Machine-learning estimates, not calculations

Crystal	Symmetry	Case	Functional	Remark	Result
alpha-Al2O3	R-3c, #167	defect pair of a silicon-on-aluminum substitution and a lithium-on-aluminum substitution	surrogate hybrid DFT (HSE06)	shallow levels aren't counted	transition level above valence band (+1/0) 0.88 eV
monoclinic HfO2	P2_1/c, #14	defect pair of chromium in an interstitial position and a cadmium-on-hafnium substitution	ML-predicted hybrid DFT (HSE06)	shallow levels aren't counted	transition level above valence band (+1/0) 2.75 eV
monoclinic Ga2O3	-	defect pair of lithium in an interstitial position and a tungsten-on-gallium substitution	ML-predicted hybrid DFT (HSE06)	-	binding energy (positive if they attract) (W_Ga(0) + Li_i(+1) → W_Ga–Li_i(+1)) 0.07 eV
4H-SiC	P6_3mc, #186	defect pair of vanadium in an interstitial position and a chlorine-on-carbon substitution	estimated hybrid DFT (HSE06)	-	binding energy (positive if they attract) (Cl_C(+2) + vanadium_i(+1) → Cl_C–vanadium_i(+3)) 0.18 eV
diamond cubic Si	-	defect pair of lithium in an interstitial position and a substitutional antimony impurity	ML-predicted hybrid DFT (HSE06)	-	binding energy (positive if they attract) (Sb_Si(+1) + Li_i(+1) + 2 e⁻ → Sb_Si–Li_i(0)) -0.1 eV
wurtzite GaN	-	defect pair of a strontium-on-gallium substitution and a germanium-on-gallium substitution	ML-hybrid DFT (HSE06)	-	binding energy (positive if they attract) (between neutral defects) 3.11 eV
ZrO2	P4_2/nmc, #137	interstitial platinum diffusion, tetragonal, neutral charge state	estimated DFT (r2SCAN)	-	migration barrier 1.48 eV
SiO2	P3_221, #154	interstitial fluorine diffusion, α-quartz, 1+ charge state	ML-predicted hybrid DFT (HSE06)	-	migration barrier 1.68 eV
HfZrO4	Pc, #7	defect pair of hydrogen in an interstitial position and a sulfur-on-oxygen substitution, an ordered alloy	estimated hybrid DFT (HSE06)	-	binding energy (positive if they attract) (S_O(+2) + H_i(+1) → S_O–H_i(+3)) -0.02 eV
wurtzite AlN	-	defect pair of a lanthanum-on-aluminum substitution and a boron-on-aluminum substitution	ML-hybrid DFT (HSE06)	-	binding energy (positive if they attract) (between neutral defects) 0.59 eV
bixbyite In2O3	Ia-3	interstitial C next to interstitial H	ML-hybrid DFT (HSE06)	-	binding energy (positive if they attract) (C_i(+4) + H_i(+1) → C_i–H_i(+5)) -1.04 eV
zinc-blende GaAs	F-43m	C on Ga's site next to interstitial Li	estimated hybrid DFT (HSE06)	-	binding energy (positive if they attract) (Fermi level at the valence band's top) -0.2 eV